Learned estimates of DFT results for real and hypothetical materials (not calculations)

We ran ML-HSE06 on Ta16ZrSi11O47(O2) [P1] and found that its formation energy is -2.66 eV/atom. When hexagonal Fe2SnC [#194] is calculated with ML-PBEsol, the resistivity at 300 K is 33.3 μΩ cm. When monoclinic SiTe3As3 [#6] is calculated with ML-r2SCAN, the static dielectric constant is 14.0. When perovskite lutetium chromite is calculated with ML-r2SCAN+U+rVV10, the mean hole mass is 4.2 mₑ. We ran ML-r2SCAN+D4 on the orthorhombic FrScF4(110) surface [#63] and found that its surface energy is 0.33 J/m2. We ran ML-r2SCAN+rVV10 on the orthorhombic FrBaF3(010) surface [#38] and found that its ionization potential is 6.16 eV. When P4/nmm BiOBr(001) on P-4m2 AlInAs2(001) [zincblende (100)] is calculated with ML-r2SCAN+rVV10 (remark: this method failed a lab check), the work of separation is 0.32 J/m². We ran ML-r2SCAN+rVV10 with HSE06 band edges on a Pb(001)/Li3PO4(110) stack and found that its electron barrier is 4.79 eV. We ran ML-r2SCAN with HSE06 band edges on Zr on Y's site in Y2O3 [P-3m1] (remark: further charges may be stable) and found that its transition level above valence band (0/-1) is 5.25 eV. We ran ML-r2SCAN on a stack with a mixed oxide of vanadium (75%) and phosphorus (25%) between amorphous SiO2 and amorphous HfO2 (remark: a learned potential made the glass; this method failed a lab check; the HfO2 is largely crystalline) and found that its threshold shift is -0.303 V. We ran ML-r2SCAN+U on Ca2Pb3O8 [C2/m] and found that its bulk modulus is 100 GPa. When the Ni–Au antisite pair in tetragonal Sr2Ni3AuSn4 [#115] (charge: 0) is calculated with ML-r2SCAN, the energy to exchange two nearby atoms is 0.13 eV.